Zr2SnO6 (space group P42/mnm, no. 136), silver atom occupying a zirconium lattice site | an ML model of the study of a defect (r2SCAN, against HSE06's band edges, with one trapped carrier's self-interaction removed) (remark: further charges may be stable) | defect's formation energy in mid-gap, under the growth that favours it 2.03 eV
CuAuIn2S4 (space group Fmm2, no. 42), tin atom occupying an indium lattice site, in the growth that favours it most | ML-r2SCAN with HSE06 band edges (remark: further charges may be stable) | formation energy with Fermi level in mid gap 0.37 eV
LiAl5Te8 (space group C2, no. 5), native lithium interstitial, in the growth that favours it most | ML-r2SCAN+rVV10 with HSE06 band edges (remark: further charges may be stable) | formation energy with Fermi level in mid gap 0.35 eV
Al2InGa2Sb5 (space group P212121, no. 19), indium-on-gallium antisite defect, in the growth that favours it most | ML-r2SCAN+rVV10 with HSE06 band edges (remark: further charges may be stable) | formation energy with Fermi level in mid gap 0.00 eV
PrOBr (space group P4/nmm, no. 129), carbon atom occupying an oxygen lattice site, in the growth that favours it most | ML-r2SCAN+rVV10 with HSE06 band edges (remark: further charges may be stable) | formation energy with Fermi level in mid gap 3.34 eV
Sr3GeO5 (space group P4/ncc, no. 130), nickel atom occupying a germanium lattice site, in the growth that favours it most | ML-r2SCAN with HSE06 band edges (remark: further charges may be stable) | formation energy with Fermi level in mid gap -0.16 eV
GaAs (space group P63mc), V on Ga's site, in the growth that favours it most | ML-r2SCAN with HSE06 band edges (remark: further charges may be stable) | formation energy with Fermi level in mid gap 1.22 eV
LuTaO4 (space group I41/amd, no. 141), tantalum-on-lutetium antisite defect, in the growth that favours it most | ML-r2SCAN with HSE06 band edges (remark: further charges may be stable) | formation energy with Fermi level in mid gap -1.10 eV
ZnAl2S4 (space group Fd-3m), interstitial Mg, in the growth that favours it most | ML-r2SCAN with HSE06 band edges (remark: further charges may be stable) | formation energy with Fermi level in mid gap 1.62 eV
NbFeSb (space group F-43m, no. 216), oxygen atom occupying an antimony lattice site, in the growth that favours it most | ML-r2SCAN with HSE06 band edges (remark: further charges may be stable) | formation energy with Fermi level in mid gap 6.34 eV
Bi12SnO20 (space group I23, no. 197), interstitial fluorine | an ML model of the study of a defect (r2SCAN, against HSE06's band edges, with one trapped carrier's self-interaction removed) (remark: further charges may be stable) | defect's formation energy in mid-gap, under the growth that favours it 0.84 eV
Mg2ZnO3 (space group Imm2), Mg on Zn's site, in the growth that favours it most | ML-r2SCAN with HSE06 band edges (remark: further charges may be stable) | formation energy with Fermi level in mid gap 0.09 eV
Sc3CoO6 (space group R-3), O vacancy, in the growth that favours it most | ML-r2SCAN with HSE06 band edges (remark: further charges may be stable) | formation energy with Fermi level in mid gap 2.57 eV
ScNbO4 (space group I41/a, no. 88), scandium-on-niobium antisite defect | an ML model of the study of a defect (r2SCAN, against HSE06's band edges) (remark: further charges may be stable) | defect's formation energy in mid-gap, under the growth that favours it -0.20 eV
Cu2O (space group Pn-3m, no. 224), ruthenium atom occupying a copper lattice site, in the growth that favours it most | ML-r2SCAN with HSE06 band edges (remark: further charges may be stable) | formation energy with Fermi level in mid gap 2.87 eV
BaCa3TiN4 (space group Cm, no. 8), vacancy on the titanium sublattice, in the growth that favours it most | ML-r2SCAN with HSE06 band edges (remark: further charges may be stable) | formation energy with Fermi level in mid gap 3.98 eV
Zn2GeO4 (space group Cmmm), Al on Zn's site, in the growth that favours it most | ML-r2SCAN with HSE06 band edges (remark: further charges may be stable) | formation energy with Fermi level in mid gap -0.66 eV
InGeS (space group R-3m), S vacancy, in the growth that favours it most | ML-r2SCAN+rVV10 with HSE06 band edges (remark: further charges may be stable) | formation energy with Fermi level in mid gap 1.24 eV
cation-ordered rock-salt Li3NbO4, yttrium atom occupying a lithium lattice site, in the growth that favours it most | ML-r2SCAN with HSE06 band edges (remark: further charges may be stable) | formation energy with Fermi level in mid gap -1.12 eV
Ge2Te3 (space group P-1), Ir on Ge's site, in the growth that favours it most | ML-r2SCAN+rVV10 with HSE06 band edges (remark: further charges may be stable) | formation energy with Fermi level in mid gap 2.22 eV
Si3SnSe8 (space group P1), P on Si's site | an ML model of the study of a defect (r2SCAN, against HSE06's band edges) (remark: further charges may be stable) | defect's formation energy in mid-gap, under the growth that favours it 0.64 eV
Sr2CaAl2P4 (space group C2/m, no. 12), aluminum-on-calcium antisite defect, in the growth that favours it most | ML-r2SCAN+rVV10 with HSE06 band edges (remark: further charges may be stable) | formation energy with Fermi level in mid gap 0.78 eV
Sc2V4O9 (space group C2/c, no. 15), indium atom occupying a vanadium lattice site, in the growth that favours it most | ML-r2SCAN with HSE06 band edges (remark: further charges may be stable) | formation energy with Fermi level in mid gap 1.63 eV
CaBi2O4 (space group P1), O vacancy, in the growth that favours it most | ML-r2SCAN with HSE06 band edges (remark: further charges may be stable) | formation energy with Fermi level in mid gap 0.24 eV